# Neural-network predictions

With ML-PBEsol, we obtain for cubic Zr3Pt2AlN (Fd-3m, No. 227) an elastic shear modulus of 97 GPa.

With ML-r²SCAN, we obtain for W-Zr-Co metallic glass (14 at.% Zr and 5 at.% Co, balance W) (remark: a learned potential made the glass) a formation energy per atom (E_form) of 0.36 eV per atom.

With ML-r²SCAN, we obtain for the (001) surface of monoclinic LaNb6C3S6 (C2/m, No. 12) an E_vac − EF of 2.17 eV.

Calculations on the (001) surface of orthorhombic Ca2Y4Ga2Co3Sn8 (Pmm2, No. 25) with ML-BEEF-vdW, on RPBE's structures yield an energy of adsorption Ead of sulfur at the BEEF-vdW level of -1.89 eV.

Calculations on CuPd(110) in contact with rock salt-structured MgO(110) with ML-r2SCAN+rVV10 with HSE06 band edges yield an n-type SBH of 3.47 eV.

Calculations on monoclinic Rb4P2S6 (C2/m, No. 12) (300 K) with ML-r²SCAN yield a kL (no isotope scattering) of 0.64 W/m-K.

With ML-r²SCAN, we obtain for orthorhombic K2ZnF4 (Pnma, No. 62) a high-frequency relative permittivity of 1.97.

Calculations on the (110) surface of monoclinic ScGeIF5 (Cm, No. 8) with ML-r2SCAN+rVV10 yield an E_vac − E_VBM of 6.78 eV.

With ML-r2SCAN+rVV10, we obtain for tetragonal HfSbAs (P4/nmm, No. 129) a free-carrier plasma frequency of 4.78 eV.

With ML-r²SCAN, we obtain for the Al_B + B_Al antisite pair in orthorhombic SrAlO(BO3) (Ccc2, No. 37) (charge: 0) an energy cost of swapping two nearby atoms of 2.10 eV.

With ML-r²SCAN, we obtain for tetragonal LiCaPO4 (P-421m, No. 113) a static dielectric constant ε0 of 8.3.

With ML-r²SCAN, we obtain for MgTa3MnNbGe3S13 (Imm2) a bulk modulus K of 50.3 GPa.

With ML-DD-RSH-CAM, we obtain for Al on O's site in HfO2 (P21/c) (remark: further charges may be stable) a (0/+) CTL above the VBM of 4.99 eV.

With ML-r2SCAN+rVV10, we obtain for Mn2ZnGa2S6 (P-3m1) an effective mass of electrons of 0.31 m_e.

With ML-HSE06, we obtain for the (001) surface of monoclinic KBiGa2S6 (P21, No. 4) (from the bulk band edges) an E_vac − E_VBM of 5.04 eV.

Calculations on rhombohedral K2Cd(TeO3)2 (R-3m, No. 166) with ML-r²SCAN yield an E_form of -1.44 eV per atom.

With ML-r2SCAN with HSE06 band edges, we obtain for the Vac_Te defect in orthorhombic BiCuPtTe3 (P212121, No. 19) (remark: further charges may be stable) a (0/+) CTL above the VBM of 0.23 eV.

Calculations on TiSi2(010) [Cmcm] deposited on SrZnO2(001) with ML-r2SCAN+rVV10 (remark: this method failed a lab check) yield a W_sep of 2.10 J/m^2.

With ML-HSE06 + SOC, we obtain for the InGaAs (In content 50%)/GaPSb (Sb content 25%) interface grown on In0.875Al0.125As(001) (remark: this method failed a lab check) a VBO (In0.5Ga0.5As − GaP0.75Sb0.25) of -0.22 eV.

With ML-r2SCAN, quasi-harmonic to first order, we obtain for orthorhombic MgCu2Si (Cmcm, No. 63) a mean linear thermal expansion coefficient at 300 K from r2SCAN of 17.3 ppm/K.

Calculations on CuAu(101) on SrF2(111) (fluorite structure) with ML-r2SCAN+rVV10 with HSE06 band edges yield an n-type SBH of 3.95 eV.

Calculations on CoAl(110) in contact with fluorite-structured ThO2(111) with ML-r2SCAN+rVV10 (remark: this method failed a lab check) yield a W_sep of 1.12 J/m^2.

Calculations on La2Pd4SiAs3 (P-4m2) with ML-r²SCAN yield a free-carrier plasma frequency of 3.78 eV.

With ML-r2SCAN, from the Fermi surface, we obtain for K2Nb8Sb11 (I4/mmm) a mean plasma frequency of 2.36 eV.